## amorphous PbO–Ga₂O₃ (68.4 mol% PbO, 31.6 mol% Ga₂O₃)
ML-DFT (r2SCAN) results
remark: a learned potential made the glass
DC dielectric constant: 16.6

## amorphous Al81Y19 oxide
ML-DFT (r2SCAN) results
remark: a learned potential made the glass
DC dielectric constant: 10.4

## amorphous As14Ge17S38Te31
ML-DFT (r2SCAN) results
remark: a learned potential made the glass
DC dielectric constant: 12.5

## amorphous In₂₀As₅₂B₁₀S₁₈ (at.%)
ML-DFT (r2SCAN) results
remark: a learned potential made the glass
DC dielectric constant: 18.2

## amorphous ZnO–WO₃–Al₂O₃ (75.1 mol% ZnO, 19 mol% WO₃, 5.8 mol% Al₂O₃)
ML-DFT (r2SCAN) results
remark: a learned potential made the glass
DC dielectric constant: 13.0

## amorphous ZrO₂–Al₂O₃–TiO₂–Y₂O₃ (65.1 mol% ZrO₂, 11.8 mol% Al₂O₃, 16.6 mol% TiO₂, 6.5 mol% Y₂O₃)
ML-DFT (r2SCAN) results
remark: a learned potential made the glass
DC dielectric constant: 20.7

## amorphous Te26Ge26Se48
ML-DFT (r2SCAN) results
remark: a learned potential made the glass
DC dielectric constant: 12.5

## amorphous Si67Sr33 oxynitride with 35% N
ML-DFT (r2SCAN) results
remark: a learned potential made the glass
DC dielectric constant: 9.1

## amorphous B₂O₃–Al₂O₃–SiO₂ (47.1 mol% B₂O₃, 21 mol% Al₂O₃, 31.9 mol% SiO₂)
ML-DFT (r2SCAN) results
remark: a learned potential made the glass
DC dielectric constant: 4.27

## amorphous Ca₁₂B₂₇Se₆₁ (at.%)
ML-DFT (r2SCAN) results
remark: a learned potential made the glass
DC dielectric constant: 8.7

## amorphous In₂O₃–MgO (37 mol% In₂O₃, 63 mol% MgO)
ML-DFT (r2SCAN) results
remark: a learned potential made the glass
DC dielectric constant: 13.5

## amorphous Sn73Zr13Se10Zn4 oxide
ML-DFT (r2SCAN) results
remark: a learned potential made the glass
DC dielectric constant: 15.0